Surrogate-model predictions

* α-Al2O3, boron substituting for aluminum paired with carbon at an aluminum site: ML-estimated HSE06 (remark: shallow levels aren't counted) position of the -3/-4 level above the VBM 6.65 eV
* monoclinic HfO2, cadmium replacing a hafnium atom beside barium in place of one hafnium atom: estimated HSE06 (remark: shallow levels aren't counted) ε(-1/-2) referenced to the valence band edge 1.16 eV
* wurtzite AlN (P63mc), As on N's site next to interstitial Na: surrogate HSE06 (remark: shallow levels aren't counted) ε(+1/-1) − E_V 5.26 eV
* zinc-blende GaAs (F-43m), extra, interstitial Fe atom beside Ca in place of one Ga atom: ML-estimated HSE06 (remark: shallow levels aren't counted) energy of the +1/0 transition above the valence band top 0 eV